C<sub>10</sub>H<sub>11</sub>BrTe<sub>4</sub> (space group P-1, no. 2)
functional: ML-HSE06
predicted band gap: 1.64 eV

Rh(111) coating on LiYF<sub>4</sub>(112) (scheelite structure)
functional: ML-r2SCAN+rVV10 with HSE06 band edges
electron barrier: 4.57 eV

amorphous Ge<sub>48</sub>Te<sub>41</sub>Se<sub>11</sub>
functional: ML-HSE06
remark: a learned potential made the glass
predicted gap without tail states: 1.31 eV

amorphous 40.9Nb<sub>2</sub>O<sub>5</sub>–42.5PbO–16.5Bi<sub>2</sub>O<sub>3</sub> (mol%)
functional: ML-r2SCAN+rVV10
remark: a learned potential made the glass
Young's modulus: 48.5 GPa

Ca<sub>2</sub>LaAl<sub>4</sub>SbO<sub>12</sub> (space group R3, no. 146)
functional: ML-r2SCAN
shear modulus: 110 GPa

SrHg<sub>2</sub>O<sub>2</sub>Cl<sub>2</sub> (space group P2<sub>1</sub>/c, no. 14), Dy-for-Sr substitution
functional: ML-HSE06
remark: further charges may be stable; 4f levels left out
transition level above valence band (+1/0): 2.84 eV

BaSr2Y2GeSe8 (space group C2/m)
functional: ML-r2SCAN+rVV10
shear modulus: 19.7 GPa

amorphous 88SiO<sub>2</sub>–12TiO<sub>2</sub> (mol%)
functional: ML-HSE06
remark: a learned potential made the glass
predicted gap with tail states: 5.39 eV

AgReO4 (space group P4/nbm)
functional: ML-r2SCAN+U
electron effective mass: 1.41 m_e

ZnBi<sub>2</sub>SnO<sub>6</sub> (space group R3, no. 146)
functional: ML-r2SCAN
static dielectric constant: 35.4

Lu<sub>2</sub>FeRu<sub>3</sub> (space group P6<sub>3</sub>/mmc, no. 194)
functional: ML-r2SCAN
resistivity at 300 K: 58 μΩ cm

amorphous Al<sub>33</sub>Nb<sub>5</sub>Te<sub>37</sub>Se<sub>25</sub>
functional: an ML model of a learned potential
density: 4.39 g/cm³

Co(0001) on LiAlO2(100) (γ-LiAlO2 structure)
functional: ML-r2SCAN+rVV10 with HSE06 band edges
electron barrier: 2.54 eV

Ba<sub>3</sub>In<sub>2</sub>N<sub>4</sub> (space group C2/c, no. 15)
functional: ML-r2SCAN
hole mass: 1.24 m_e

Na dissolved in Ti at 650 K
functional: ML-r2SCAN
free energy of segregation to grain boundaries: -0.26 eV

zircon-type NbBO<sub>4</sub>(110)/tetragonal BaMoO<sub>4</sub>(101) heterostructure
functional: ML-r2SCAN+rVV10 with HSE06 band edges
valence offset (film less substrate): -1.11 eV

Pb<sub>2</sub>V<sub>2</sub>O<sub>7</sub> (space group P2<sub>1</sub>/c, no. 14)
functional: ML-r2SCAN
electron effective mass: 5.3 m_e

cubic SrO(100)/hexagonal InN(0001)A heterostructure
functional: ML-r2SCAN+rVV10 with HSE06 band edges
valence offset (film less substrate): -1.47 eV

Y3LuO6 (space group R3)
functional: ML-r2SCAN
formation energy: -3.84 eV/atom

ML GaSe contacted by NiSi<sub>2</sub>(110)
functional: ML-r2SCAN+rVV10 with HSE06 band edges
remark: this method failed a lab check
electron barrier: 1.31 eV

Y<sub>2</sub>Zr<sub>2</sub>O<sub>7</sub> (space group C2/m, no. 12), (010) face, from the bulk band edges
functional: ML-HSE06
ionization potential: 6.60 eV

amorphous 25.4Al<sub>2</sub>O<sub>3</sub>–23La<sub>2</sub>O<sub>3</sub>–41.3SiO<sub>2</sub>–10.3Nb<sub>2</sub>O<sub>5</sub> (mol%)
functional: ML-HSE06
remark: a learned potential made the glass
predicted gap with tail states: 5.05 eV

Mg(0001) on Pd2Si(11−21) (Fe2P structure)
functional: ML-r2SCAN+rVV10
remark: this method failed a lab check
work of separation: 2.27 J/m²

FeCo<sub>4</sub>Ni<sub>8</sub> (space group R3m, no. 160)
functional: ML-r2SCAN
plasma frequency: 6.00 eV